Estimated by a model fitted to DFT

- Ti5Se4(110) (I4/m) on top of GeO2(110) (P42/mnm): ML-estimated r²SCAN+rVV10 (remark: this method failed a lab check: work of separation) interfacial work of separation 1.1 J/m²
- Ir3Si4(100) (Pnma) on top of WN(10-10) (P-6m2): ML-estimated r²SCAN+rVV10 interfacial work of separation 1.94 J/m²